# Properties predicted by machine learning for known or invented materials

junction between Ga0.1875Al0.8125As and AlSb, pseudomorphic on AlAs0.875Sb0.125(001)
functional: ML-HSE06 + spin-orbit coupling
remark: this method failed a lab check
band offset CBM(AlSb) − CBM(Al0.8125Ga0.1875As): -0.09 eV